Surrogate-model predictions

At the ML-HSE06 level, the Ti_Hf-W_Hf associate in polar orthorhombic HfO2 in Pca21 shows a binding energy of the complex for (Ti_Hf-W_Hf)⁻⁸ from Ti_Hf⁻² + W_Hf⁻⁶ (positive means attraction) of -1.3 eV.
At the ML-estimated HSE06 level, the Be_i-Li_i associate in diamond-cubic Ge in Fd-3m shows a binding energy of the complex for (Be_i-Li_i)⁺¹ from Be_i⁰ + Li_i⁺¹ (positive means attraction) of 0.51 eV.
At the ML-predicted HSE06 level, the Nb_Si-N_i associate in Si-I shows a binding energy of the complex for neutral pair from neutral constituents (positive means attraction) of 1.54 eV.
At the ML-HSE06 level, the Sn_C-H_i associate in 4H-SiC shows a binding energy of the complex for (Sn_C-H_i)⁺² from Sn_C⁺¹ + H_i⁺¹ (positive means attraction) of 0.17 eV.
At the ML-predicted HSE06 level, Re on Ga's site next to a vacancy of N in wurtzite GaN in P63mc shows a binding energy of the complex for (Re_Ga-V_N)⁺⁴ from Re_Ga⁺³ + V_N⁺¹ (positive means attraction) of -1.27 eV.
According to ML-predicted HSE06, the Cl_C-C_i associate in diamond (C) has a binding energy of the complex for neutral pair from neutral constituents (positive means attraction) of 6.18 eV.
According to ML-predicted HSE06, the P_O-V_Si associate in low quartz (SiO2) has a binding energy of the complex for (P_O-V_Si)⁺³ from P_O⁺³ + V_Si⁰ (positive means attraction) of 11.7 eV.
According to ML-estimated HSE06, Fe on Ga's site next to a vacancy of Ga in zinc-blende GaAs in F-43m has a binding energy of the complex for (Fe_Ga-V_Ga)⁰ from Fe_Ga⁰ + V_Ga⁰ (positive means attraction) of 0.26 eV.